Rough figures, taken from calculations and perturbed at random

Crystal & Space group & Case & Theory & Remark & Result \\
\hline
4H-SiC & - & Cl substituting for C complexed with vanadium substituting for Si & approximate HSE06 & - & association energy (positive means attraction) for (Cl$_{C}$–vanadium$_{Si}$)$^{0}$ from Cl$_{C}^{+1}$ + vanadium$_{Si}^{-1}$ 1.55 eV \\
wurtzite AlN & P6$_{3}$mc & C$_{N}$–Ga$_{Al}$ & approximate HSE06 & C_N–Ga_Al(+5) may not be converged; C_N(+5) may not be converged & association energy (positive means attraction) for Fermi level at the valence band maximum 0.63 eV \\